Estimates, from a fitted model

For each compound: ML-estimated Debye temperature [kelvin]; ML-estimated mean atomic volume [Å³/atom]
Mn0.08Tc0.92 = 423 14.21
SrSiBi2 = 158 32.0
SiSO (space group P-1) = 348 19.85
NbVAs = 405 15.31
KMn2O4 = 397 12.95
Pd5PbSb = 230 16.99
Eu0.9Ba0.1I2.87 = 118 40.3
TiPd2Sb = 203 16.39
ZnCo2P2 = 417 12.84
TaTiRh = 326 15.82
LiScPd2 = 280 15.16
TlIr2Te3.92S0.08 (space group P-3m1) = 156 25.9
SrAs2Pt = 246 22.0
Ni0.765Pd0.085Ta2Se4 = 214 19.86
DyNb = 199 23.7
Y6SSn2 = 259 26.7